Estimates, from a fitted model

Each compound, then its ML-estimated volume per atom V₀ [Å³]
Ge2Li2Mg2Sr (space group R-3m) | 22
NbCuHSe3 (space group P-1) | 19.1
Li3Al6AsO13 | 10.5
CsNdSe2 | 34
Li2Zr3Be3OF18 | 12.3
La2S2O | 22
Na2Mn2S3O12 | 12.4
As2Rb2Hg11O25 | 16.8
LiH6C3ClN0.8Hg1.2 | 12.1
Cs3ZnH5 | 24
Pb2H2CI3O2 (space group Fddd) | 23
VAgSe2S7 | 23
ZnAs3H4S6N | 18.1
HgN3S4Cl2.76Ta0.24 | 23
Cu2Cd2OF6 | 12.3
C5.94Si0.06H6 | 10.1
NaTl2Sb2P7O24 | 14.2
SmLa3CoS7 | 23
Mg2NCl0.9Br0.1 | 14.6
Na2CaZrSi2H2Se7 | 23
Li0.2TlAg0.8I2 | 34
NaCs2C2Se2N2Cl | 27
CsIn3CoSe3F6 | 20
Na5Zr4F21 | 13.7
Cs2ZrCu3F7.2H4.8 | 14.5
AsAuPtS2 (space group Cmc21) | 19.0
Zr5C4O | 12.8
CoH3Br2O8 | 12.1
Ca2NbN3 | 15.2
Zr5P7Ni9 | 13.4
SnNF (space group R-3m) | 13.3
La2Yb4AlCoO12 | 12.6